Mg<sub>5</sub>Cl<sub>4</sub>F<sub>6</sub> in P-1; ML-HSE06; high-frequency relative permittivity: 2.33
Rb2PtI6 in Fm-3m; ML-r2SCAN+rVV10; formation energy from the elements: -0.91 eV per atom